Machine-learning estimates, not calculations

Q: What does ML-r²SCAN+rVV10 give for Fm-3m Al(111) on I4/mmm Ba2SnO4(001) (remark: this method failed a lab check: work of separation)?
A: The separation work is 1.1 J/m2.

Q: What does ML-r²SCAN+rVV10 give for a Cu2GeTe3 (121)/hexagonal Co (0001) stack?
A: The separation work is 2 J/m2.

Q: What does ML-r²SCAN+rVV10 give for a Cu (110)/Ni3Si (100) stack?
A: The separation work is 4.3 J/m2.

Q: What does ML-r²SCAN+rVV10 give for a BaS (100)/ScAlN2 (010) [wurtzite (10-10)] stack?
A: The separation work is 0.9 J/m2.

Task: estimate the ML-r²SCAN+rVV10 result for R-3m NaYS2(0001) on Pm-3m TlCl(110).
Answer: separation work 0.6 J/m2

Q: What does ML-r²SCAN+rVV10 give for a hexagonal NbN (10-10)/MoB2 (01-12) stack?
A: The separation work is 2.7 J/m2.

Q: What does ML-r²SCAN+rVV10 give for a ScSi (001)/ScRh3 (100) stack?
A: The separation work is 4.7 J/m2.

Q: What does ML-r²SCAN+rVV10 give for an YCo5 (11-21)/Mo (100) stack?
A: The separation work is 4.6 J/m2.

Q: What does ML-r²SCAN+rVV10 give for P21/c Pd7Se2(100) on Fm-3m HfB12(111)?
A: The separation work is 3.6 J/m2.

Q: What does ML-r²SCAN+rVV10 give for a NbTe4 (110)/Be (0001) stack?
A: The separation work is 0.5 J/m2.

Task: estimate the ML-r²SCAN+rVV10 result for Fd-3m LaNi2(111) on Pmmn CuTe(001).
Answer: separation work 1.5 J/m2

Q: What does ML-r²SCAN+rVV10 give for Fm-3m Pt(110) on Pm-3m HfIr3(100)?
A: The separation work is 5.5 J/m2.

Task: estimate the ML-r²SCAN+rVV10 result for I4/mmm Pt2Si(100) on Cmcm HfGe2(010).
Answer: separation work 2.9 J/m2

Q: What does ML-r²SCAN+rVV10 give for a Hf3Al3C5 (0001)/Co2FeSi (111) stack?
A: The separation work is 4 J/m2.

Q: What does ML-r²SCAN+rVV10 give for a Ni3S2 (10-11)/YPt3 (110) stack?
A: The separation work is 2.6 J/m2.

Q: What does ML-r²SCAN+rVV10 give for a Gd2BiO2 (101)/Ti (0001) stack?
A: The separation work is 2.9 J/m2.